Estimates, from a fitted model

# ML-estimated longitudinal sound velocity [km/s]; ML-estimated formation enthalpy [eV/atom]; ML-estimated shear modulus [GPa]; ML-estimated total thermal conductivity [W/m·K]; ML-estimated T_m [K]
Tl2LiBr3, 2.2, -1.1, 7.2, 0.33, 604
ZrEuLiO4, 5.8, -3.4, 61, 3.9, 1959
Nd2B5, 6.5, -0.57, 95, 30, 2490
LuNi0.9Co0.1Sb, 4.5, -0.9, 62, 3.0, 1704
phosphane, 3.4, 0.02, 3.95, 5.7, 205
Fe0.8928N0.0372O, 6.5, -1.5, 54, 5.3, 1540
Ca0.09Sr0.91Co1.96As2, 4.3, -0.63, 38.1, 13, 1410
K2B8O13, 5.6, -2.7, 25.3, 4.0, 960
Ag2Se0.94S0.06, 3.1, -0.12, 12.5, 0.27, 1078
Ge2Pd5, 4.5, -0.51, 44.0, 17, 1299
Pt60Li3, 4.1, -0.01, 69, 55, 1907
Lu3Si2Ir2, 4.2, -1.1, 60, 7.9, 2043
Cr2CSe, 5.7, -0.32, 72, 6.9, 1682
Gd2.91Fe1.09S6, 4.5, -1.9, 32.6, 1.4, 1724
Ba0.42Ni4Sb0.86Sn11.14, 4.1, -0.25, 39.0, 20, 999
Hf0.6Re0.4I2.87, 2.0, -0.73, 8.0, 0.70, 870